Estimates, from a fitted model

Table. ML-estimated average volume per atom [Å³/atom].
RbNbSi$_3$O$_9$: 14.65
AgSb5O8: 16.45
cesium silver lead oxide (CsAg$_3$PbO$_4$): 18.46
CsK$_4$Na$_2$Bi$_7$O$_{14}$: 19.16
LiH4AsNO3F: 9.76
Cu₂SnHgTe₃S: 27.0
KHf$_2$P$_3$O$_{12}$ (C2/c): 14.13
PrNi0.45Co0.05Ti0.4Zr0.1O3: 12.06